Approximate values: calculated results with some random noise added.

The approximate HSE06 number for the (3+/+) transition level below the conduction band of C<sub>O</sub> in m-HfO<sub>2</sub> is about 2.7 eV.
The (2-/4-) transition level below the conduction band for Mg on Hf's site next to a vacancy of O in HfZrO4 (Pc, an ordered alloy), according to approximate HSE06, is 0.5 eV.
Based on approximate HSE06, the (+/0) donor level below the conduction band for the V<sub>O</sub>–C<sub>O</sub> pair in alpha-Al<sub>2</sub>O<sub>3</sub> is estimated at about 4.49 eV.
Approximate HSE06 | the H<sub>i</sub>–Mg<sub>Zr</sub> pair in baddeleyite (ZrO<sub>2</sub>) | (-/3-) transition level below the conduction band | about 0.5 eV
The (0/-) acceptor level below the conduction band for Au<sub>Si</sub> in diamond cubic Si, according to approximate HSE06, is 0.19 eV.
If approximate HSE06 is used for W on In's site next to Zr on In's site in bixbyite In2O3 (Ia-3), the resulting (4+/3+) transition level below the conduction band is about 0.8 eV.
Within approximate HSE06, the (-/2-) double acceptor level below the conduction band for the Ga<sub>Si</sub>–B<sub>Si</sub> pair in α-quartz SiO<sub>2</sub> (P3<sub>2</sub>21) comes to about 3.6 eV.
In approximate HSE06, the (+/0) donor level below the conduction band associated with C on Si's site next to P on Si's site in β-Si3N4 (P63/m) is 2.9 eV.
The (2+/+) double donor level below the conduction band obtained with approximate HSE06 for the Na<sub>i</sub>–Mg<sub>Si</sub> pair in quartz (SiO<sub>2</sub>) (P3<sub>2</sub>21) (remark: the host may rearrange around Mg_Si–Na_i(+2); the host may rearrange around Mg_Si–Na_i(+1)) is 7.3 eV.
The value we adopt for the approximate HSE06 (2-/3-) triple acceptor level below the conduction band of Ca on Y's site next to Ge on Y's site in cubic Y2O3 (Ia-3) (remark: some electrons of Ca_Y–Ge_Y(-3) may be the host's own) is about -0.07 eV.
